- crystalline hafnium nitride–a-SiO₂ interface: ML-DFT (r2SCAN) (remark: a learned potential made the glass; this method failed a lab check) effective work function 4.7 eV
- Ti3Hf on amorphous SiO2: ML-DFT (r2SCAN) (remark: a learned potential made the glass; this method failed a lab check) effective work function 3.7 eV
- W3Co on amorphous SiO2: ML-DFT (r2SCAN) (remark: a learned potential made the glass; this method failed a lab check) effective work function 4.2 eV
- crystalline CuNi–a-ZrO₂ interface, with 4.5 O/nm² at the interface: ML-DFT (r2SCAN) (remark: a learned potential made the glass; this method failed a lab check) effective work function 5.4 eV
- crystalline Hf₃AlN₄–a-SiO₂ interface: ML-DFT (r2SCAN) (remark: a learned potential made the glass; this method failed a lab check) effective work function 4.4 eV
- Hf₃Pb–a-HfSiO₄ interface: ML-DFT (r2SCAN) (remark: a learned potential made the glass; this method failed a lab check) effective work function 4.0 eV
- Ta₃Sb–a-Al₂O₃ interface: ML-DFT (r2SCAN) (remark: a learned potential made the glass; this method failed a lab check) effective work function 4.3 eV
- Ba₃Ta–a-Al₂O₃ interface: ML-DFT (r2SCAN) (remark: a learned potential made the glass; this method failed a lab check) effective work function 3.3 eV